These calculated values have been blurred a little, so none is exact

With approximate HSE06, we obtain for the P_Si-V_O complex in α-quartz SiO2 a binding energy (positive if they attract) (P_Si(-1) + v_O(0) → P_Si–v_O(-1)) of 1.11 eV.
Calculations on a complex of Cl substituting for S and the W_Mo substitutional defect at nearest-neighbour separation in 2H-MoS2 with approximate HSE06 yield a binding energy with pair and constituents neutral of 0.47 eV.
With approximate HSE06, we obtain for the N_C-O_C pair in C [Fd-3m] an equilibrium binding energy at the conduction band's bottom of 3.21 eV.
Calculations on the V_Sb-H_i complex in zinc-blende GaSb with approximate HSE06 (remark: v_Sb–H_i can rearrange into a lower defect; v_Sb can rearrange into a lower defect) yield a binding energy in the neutral charge state of 2.47 eV.
With approximate HSE06, we obtain for the S vacancy and C occupying one S site side by side in tungstenite (WS2) [P63/mmc] a complex binding energy for total charge -1 of 0.78 eV.
With approximate HSE06, we obtain for the 1NN complex of In occupying one Si site with Ge occupying one Si site in diamond cubic Si [Fd-3m] (remark: Ge_Si–In_Si(0) may not be converged) a binding energy for all-neutral constituents of -0.02 eV.
Calculations on the Ca_Hf-In_Hf pair in monoclinic HfO2 [P21/c] with approximate HSE06 (remark: the host may rearrange around Ca_Hf–In_Hf(-1); the host may rearrange around Ca_Hf(0)) yield a binding energy of the -1 complex of 0.7 eV.
With approximate HSE06, we obtain for substitutional carbon on the oxygen sublattice paired with a fluorine atom occupying an oxygen site in β-Ga2O3 (remark: C_O–F_O(+6) may not be converged; C_O(+5) may not be converged) a binding energy (positive if they attract) (C_O(+5) + F_O(+1) → C_O–F_O(+6)) of -1.25 eV.
Calculations on a complex of a Sc_Si substitution and a vacant silicon site in 4H-SiC with approximate HSE06 (remark: Sc_Si–v_Si(0) can rearrange into a lower defect; the host may rearrange around Sc_Si–v_Si(0); Sc_Si–v_Si can rearrange into a lower defect; v_Si can rearrange into a lower defect) yield a neutral-state association energy of 1.11 eV.
Calculations on a complex of Al substituting for Mg and a single Ga atom replacing Mg at nearest-neighbour separation in rock-salt MgO with approximate HSE06 yield a binding energy (positive if they attract) (Fermi level at mid-gap) of -0.26 eV.
Calculations on the nearest-neighbour pair of one Sn atom in place of a host Ga atom and one H atom in an interstitial position in InGaZnO4 [P2/m] (an ordered alloy) with approximate HSE06 yield a binding energy for all-neutral constituents of -0.13 eV.
Calculations on the nearest-neighbour pair of O on the N sublattice and the H_i defect in BN [F-43m] with approximate HSE06 yield a binding energy (positive if they attract) (Fermi level at the valence band's top) of -0.69 eV.
Calculations on carbon on the nitrogen site next to lithium at an aluminum site in wurtzite AlN with approximate HSE06 (remark: C_N–Li_Al(+2) has rearranged away from the named sites; C_N–Li_Al can rearrange into a lower defect) yield an energy released by the reaction C_N(+1) + Li_Al(+1) → C_N–Li_Al(+2) of 4.85 eV.
With approximate HSE06, we obtain for a complex of substitutional chlorine on the selenium sublattice and chlorine on the selenium site in zinc-blende ZnSe (remark: the host may rearrange around Cl_Se–Cl_Se(0)) a stabilization energy of the pair in Cl_Se(+1) + Cl_Se(+1) + 2 e⁻ → Cl_Se–Cl_Se(0) of -0.01 eV.
With approximate HSE06, we obtain for a complex of substitutional Mg on the Zr sublattice and a vacancy on the O site in monoclinic ZrO2 [P21/c] a neutral-state association energy of 6.42 eV.
Calculations on the Al_Ge-F_i pair in germanium with approximate HSE06 yield a Fermi-level-dependent binding energy at the conduction band's bottom of 0.83 eV.
With approximate HSE06, we obtain for the nearest-neighbour pair of one Li atom in place of a host Ga atom and Cd on the Ga sublattice in wurtzite GaN a binding energy at E_F = the conduction band's bottom of -0.55 eV.
With approximate HSE06, we obtain for the C_O-F_i pair in cubic In2O3 (remark: C_O–F_i(+3) can rearrange into a lower defect; C_O–F_i(+3) may not be converged; C_O(+6) may not be converged; F_i(+1) can rearrange into a lower defect; F_i can rearrange into a lower defect) a binding energy with the Fermi level at the host's own trapped hole's level of -2.01 eV.
With approximate HSE06, we obtain for a complex of Cu at a site normally held by Ga and Te substituting for As at nearest-neighbour separation in ZB GaAs a neutral binding energy of 1.93 eV.
With approximate HSE06, we obtain for Y at a site normally held by Zr as a nearest neighbour of a single Y atom replacing Hf in HfZrO4 [Pc] (an ordered alloy) (remark: the host may rearrange around Y_Hf–Y_Zr(+2); the host may rearrange around Y_Hf(+1); the host may rearrange around Y_Zr(+1)) a binding energy (attraction positive) for Y_Hf(+1) + Y_Zr(+1) → Y_Hf–Y_Zr(+2) of 0.49 eV.
Calculations on a nearest-neighbor pair of Na in place of one Zn atom and Mg substituting for Zn in zincite (ZnO) with approximate HSE06 (remark: a level of Na_Zn may be missing) yield a binding energy associated with Mg_Zn(0) + Na_Zn(-1) → Mg_Zn–Na_Zn(-1) of -0.05 eV.
With approximate HSE06, we obtain for a nearest-neighbor pair of a H_i interstitial and Mg on the Si site in β-Si3N4 a binding energy (positive if they attract) (between neutral defects) of 4.58 eV.
Calculations on a single H interstitial directly beside an interstitial H atom in zinc-blende GaP with approximate HSE06 yield a defect-pair binding energy for H_i(-1) + H_i(+1) → H_i–H_i(0) of 2.44 eV.
Calculations on Al occupying one Ge site as a nearest neighbour of substitutional Si on the Ge site in hexagonal GeO2 with approximate HSE06 yield a neutral complex dissociation energy of 0.26 eV.
Calculations on a vacancy of Cu next to a vacancy of Cu in cuprite (Cu2O) with approximate HSE06 (remark: the host may rearrange around v_Cu(0)) yield a neutral-state association energy of 0.46 eV.
Calculations on the Si_In substitutional defect immediately neighbouring Be at a site normally held by In in zinc-blende InP [F-43m] with approximate HSE06 yield a Fermi-level-dependent binding energy at mid-gap of 0.01 eV.
With approximate HSE06, we obtain for the Y_Hf-H_i complex in HfSiO4 [I41/amd] a binding energy of the complex formed via Y_Hf(0) + H_i(+1) → Y_Hf–H_i(+1) of 0.52 eV.
Calculations on the nearest-neighbour pair of a single Mg atom replacing Ti and the Al-on-Ti substitution in tetragonal SrTiO3 with approximate HSE06 (remark: sensitive to the host's soft mode; the perfect host can distort, which the reference lacks; the host may rearrange around Mg_Ti(0)) yield an association energy for Al_Ti(-1) + Mg_Ti(0) → Al_Ti–Mg_Ti(-1) of -0.42 eV.
With approximate HSE06, we obtain for the Ga_Al-V_O pair in alpha-Al2O3 a binding energy with the Fermi level at mid-gap of 1.58 eV.
Calculations on N on O's site next to O on N's site in sinoite (Si2N2O) with approximate HSE06 yield a pair binding energy at total charge -2 of 0.43 eV.
Calculations on the nearest-neighbour pair of N at a site normally held by O and F at a site normally held by O in rutile SnO2 with approximate HSE06 (remark: F_O–N_O(+6) can rearrange into a lower defect; F_O–N_O(+6) may not be converged; the host may rearrange around F_O–N_O(+6); N_O(+5) can rearrange into a lower defect; N_O(+5) may not be converged; the host may rearrange around N_O(+5)) yield a binding energy at E_F = the valence band's top of -1.2 eV.
With approximate HSE06, we obtain for the H_i defect directly beside N at a site normally held by Se in bulk 2H-WSe2 a complex binding energy with E_F at mid-gap of 2.27 eV.